Approximate values from a learned model for real and hypothetical materials (not first-principles results):

ML-r²SCAN+rVV10 with HSE06 band edges run on I41md TaP(103) on P4mm PbTiO3(210), fit 2 (remark: this method failed a lab check) finished: n-type Schottky barrier = 0.72 eV